At the ML-r2SCAN+U level, Fe and Ca on each other's sites in CaFe2O4 (space group Fd-3m) (charge: 0) shows a site-exchange energy for two neighboring atoms of 0.76 eV. According to ML-r2SCAN meta-GGA, one antimony and one lanthanum atom with their lattice sites swapped in La2SbF3 (space group P-3m1) (charge: 0) has a site-exchange energy for two neighboring atoms of 6.35 eV. According to ML-r2SCAN meta-GGA, one barium and one germanium atom with their lattice sites swapped in Ba2Ge (space group Pnma) (charge: 0) has a site-exchange energy for two neighboring atoms of 3.77 eV. At the ML-r2SCAN meta-GGA level, one thorium and one samarium atom with their lattice sites swapped in Sm3ThN4 (space group Cmmm) (charge: 0) shows a site-exchange energy for two neighboring atoms of -0.18 eV. At the ML-r2SCAN meta-GGA level, one calcium and one yttrium atom with their lattice sites swapped in CaY2O4 (space group P-43m) (charge: 0) shows a site-exchange energy for two neighboring atoms of 0.50 eV. At the ML-r2SCAN+rVV10 level, one arsenic and one tellurium atom with their lattice sites swapped in AsTe2 (space group C2) (charge: 0) shows a site-exchange energy for two neighboring atoms of 0.26 eV. According to ML-r2SCAN meta-GGA, one ruthenium and one manganese atom with their lattice sites swapped in Y2Mn3Ru (space group P63/mmc) (charge: 0) has a site-exchange energy for two neighboring atoms of 0.23 eV. At the ML-r2SCAN+U level, one chromium and one rhodium atom with their lattice sites swapped in RhCrO2 (space group R-3m) (charge: 0) shows a site-exchange energy for two neighboring atoms of 2.47 eV.